compound, space group, system, functional, result
K6Ag2Sn3Hg3Te12Se, I-4, temperature: 300, ML-r²SCAN+rVV10, mean lattice thermal conductivity with one isotope of each element at 300 K by the Boltzmann equation in r2SCAN 0.247 W/(m K)
ZnAl2Se4, I-4, at 300 K, ML-r²SCAN+rVV10, isotopically pure lattice thermal conductivity 9.7 W/(m K)
Mg4TiAl8Ge3N16, P-1, temperature: 300, ML-r2SCAN, mean lattice thermal conductivity with one isotope of each element at 300 K by the Boltzmann equation in r2SCAN 50 W/(m K)
Sc(SeO3)Cl, P-42m, at 300 K, ML-r2SCAN, isotopically pure lattice thermal conductivity 2.68 W/(m K)
KAg3ZrS4, P-43m, at 300 K, ML-r²SCAN+rVV10, isotopically pure lattice thermal conductivity 0.60 W/(m K)
IrSiS, P21/c, temperature: 300, ML-r²SCAN+rVV10, mean lattice thermal conductivity with one isotope of each element at 300 K by the Boltzmann equation in r2SCAN 36 W/(m K)
LaMn5AlB4O14, P1, at 300 K, ML-r2SCAN, isotopically pure lattice thermal conductivity 2.45 W/(m K)
Na2Ho3Al3C5, Immm, temperature: 300, ML-r²SCAN+rVV10, mean lattice thermal conductivity with one isotope of each element at 300 K by the Boltzmann equation in r2SCAN 6.4 W/(m K)
CsCuGaF6, P21/c, at 300 K, ML-r2SCAN, isotopically pure lattice thermal conductivity 1.06 W/(m K)
CdZn(CN2)2, I-42d, at 300 K, ML-r2SCAN, isotopically pure lattice thermal conductivity 3.3 W/(m K)
BiYO2Te, I4mm, at 300 K, ML-r2SCAN, isotopically pure lattice thermal conductivity 2.36 W/(m K)
Nd3LuHf3GeO14, C2/c, at 300 K, ML-r2SCAN, isotopically pure lattice thermal conductivity 1.97 W/(m K)
Mg2Ga2Te2S3, Cm, at 300 K, ML-r2SCAN, isotopically pure lattice thermal conductivity 5.1 W/(m K)
RbB2F7, C2, at 300 K, ML-r2SCAN, isotopically pure lattice thermal conductivity 0.73 W/(m K)
lanthanum sesquitelluride, C2/m, at 300 K, ML-r²SCAN+rVV10, isotopically pure lattice thermal conductivity 1.72 W/(m K)
KBe2ScO4, R-3m, temperature: 300, ML-r2SCAN, mean lattice thermal conductivity with one isotope of each element at 300 K by the Boltzmann equation in r2SCAN 18.7 W/(m K)
BiCrBPTe6, P1, -, ML-r²SCAN+rVV10, mean lattice thermal conductivity with one isotope of each element at 300 K by the Boltzmann equation in r2SCAN 2.03 W/(m K)
lanthana, Cmcm, temperature: 300, ML-r2SCAN, mean lattice thermal conductivity with one isotope of each element at 300 K by the Boltzmann equation in r2SCAN 2.90 W/(m K)
NbSF3, Cmcm, at 300 K, ML-r²SCAN+rVV10, isotopically pure lattice thermal conductivity 6.2 W/(m K)
SnGa2SiN4, Cmc21, temperature: 300, ML-r2SCAN, mean lattice thermal conductivity with one isotope of each element at 300 K by the Boltzmann equation in r2SCAN 26.3 W/(m K)
Ba3NpS6, R-3c, -, ML-r2SCAN, mean lattice thermal conductivity with one isotope of each element at 300 K by the Boltzmann equation in r2SCAN 1.56 W/(m K)
Y3BiSe6, R-3, at 300 K, ML-r²SCAN+rVV10, isotopically pure lattice thermal conductivity 2.12 W/(m K)
MgIn2O4, I-42m, at 300 K, ML-r²SCAN+rVV10, isotopically pure lattice thermal conductivity 19.5 W/(m K)
NaAlGe7P2, P21/m, temperature: 300, ML-r2SCAN, mean lattice thermal conductivity with one isotope of each element at 300 K by the Boltzmann equation in r2SCAN 5.3 W/(m K)